Surrogate-model predictions

[ML-HSE06] monoclinic HfO2 in P21/c, one K atom in an interstitial position adjacent to F at an interstitial site: neutral complex dissociation energy = 4.96 eV
[ML-estimated HSE06] beta-Ga2O3 in C2/m, 1NN complex of Hf substituting for Ga with Fe on the Ga sublattice: pair binding energy (Fe_Ga(0) + Hf_Ga(+1) → Fe_Ga–Hf_Ga(+1)) = 0.06 eV
[estimated HSE06] corundum (Al2O3), F at an interstitial site immediately neighbouring a single Cl atom replacing O: energy gain upon Cl_O(+1) + F_i(0) → Cl_O–F_i(+1) = 0.59 eV
[estimated HSE06] zinc-blende BN, vacant B site in the first coordination shell of Li occupying one B site: energy lowering upon pairing, Li_B(+1) + v_B(0) → Li_B–v_B(+1) = 2.59 eV